RbNbTeO6 (101) surface (Ima2, #46), from the bulk band edges by ML-r²SCAN => E_vac − E_VBM 6.0 eV
a-Zr47Te27Se20Sb6 by ML-r2SCAN with HSE06's shift (remark: a learned potential made the glass; this method failed a lab check) => estimated optical band gap (Tauc) 2.0 eV
HfPt2Zn4 (I4/mmm, #139) by ML-r²SCAN => ωp 4.7 eV
HgAs2S4 (P2_1/c, #14), S monovacancy, optimal growth conditions for forming the defect by ML-r2SCAN with HSE06 band edges (remark: further charges may be stable) => defect formation energy E^f for a mid-gap Fermi level 0.9 eV
ZrSiTe contact to ML GaS by ML-r2SCAN+rVV10 with HSE06 band edges (remark: this method failed a lab check) => Schottky barrier to the conduction band 1.3 eV
TiTe2 (0001) [P-3m1]/SrAu2O4 (110) [I4_1/a] Schottky contact by ML-r2SCAN+rVV10 with HSE06 band edges (remark: this method failed a lab check) => Schottky barrier to the conduction band 1.4 eV
crystalline Zn3WC4 deposited on amorphous HfO2 by ML-r²SCAN (remark: a learned potential made the glass) => unrelaxed interfacial separation energy per unit area 1.6 J/m²
Al0.1875Ga0.8125N/In0.1875Al0.125Ga0.6875N on GaN(10−10) by ML-HSE06+SOC (remark: this method failed a lab check) => conduction band step from Al0.1875Ga0.8125N to In0.1875Al0.125Ga0.6875N -0.5 eV
ScFe4Ru (F-43m, #216) by ML-r²SCAN => ωp 3.0 eV
Zr3NbAl8 (R3m, #160) by ML-r²SCAN => B0 127 GPa
SrTiO3/YInO3 on YGa0.25Lu0.75O3(001) by an ML model of a dielectric-dependent hybrid+SOC (remark: this method failed a lab check) => conduction band step from SrTiO3 to YInO3 1.3 eV
Ru (10-11) contact to ML phosphorene by ML-r2SCAN+rVV10 => unrelaxed separation energy per unit area 4.9 J/m²